Estimates, from a fitted model

# ML-estimated direct gap E_g^d [eV]; ML-estimated enthalpy of formation [eV/atom]; ML-estimated fundamental gap [eV]
Ni0.0018Si0.046Ge0.945Rh0.0072 = 0.86 0.00 0.71
CeZnIn2Te6 = 1.06 -0.77 0.98
IOTl [#14] = 1.97 -0.65 1.89
CsAg5O3 = 1.58 -0.42 1.70
BaCO2 = 4.65 -2.23 3.91
Sm0.96Nd0.04N = 1.18 -1.73 1.34
Ge0.72Sn0.28S = 1.44 -0.41 1.42
ZnSi4P4 = 1.78 -0.30 1.75
BaHoCuSe3 = 2.14 -1.79 1.98
RbSrAsS4 = 3.06 -1.17 2.85
Si0.0156Ni0.0104Ge0.966Sn0.008 = 0.79 0.01 0.69
Ba7S13Sn3 = 3.11 -1.73 2.52
LuAgMo3O8 = 1.79 -2.22 1.30
Mn2Os2O7 = 0.40 -1.49 0.62
Cs2AgBiBr5.45I0.55 = 2.50 -1.23 2.21
VAg3Se4 [#215] = 1.55 -0.34 1.09
Rb2Ni3SnHgS7 = 1.82 -0.71 1.31
K2GeCdSe4 = 2.85 -0.93 2.51
In4SiMoS4Se6 = 2.14 -0.64 1.88
NdGaTe2 = 0.80 -1.18 0.67
ScEr0.58In0.42Se3 = 1.73 -1.66 1.34
Cs2NaBiBr0.71I5.29 = 2.62 -1.18 1.94
TbMgO3 = 5.27 -3.33 5.02
BaAg2P2S6 = 3.16 -0.75 2.89
Sn0.83In0.17S = 1.43 -0.51 1.27
Cu2Os2O7 = 0.25 -0.98 0.30
CdP3 = 1.42 -0.15 1.01
SmBiW2O8 = 3.75 -2.40 3.18
CsBaAsSe4 = 2.03 -1.12 2.01
Sn0.85Ge0.15Se = 0.93 -0.42 0.86
Rb2AgAs = 1.67 -0.41 1.30